| crystal | space group | system | method | ionization potential [eV] |
|---|---|---|---|---|
| (0 1 1)-oriented Sc3BS6 surface | Cmc21 | - | ML-r2SCAN+D4 | 6.16 |
| HgSiBr2 | Pmma | (100) surface | ML-r2SCAN+rVV10 | 5.69 |
| SrGa2GeO6 | C2/c | (11-2) surface | ML-r²SCAN | 6.75 |
| (1 0 0)-oriented Na2Ba4(O2)5 surface | C2/c | - | ML-r²SCAN | 3.70 |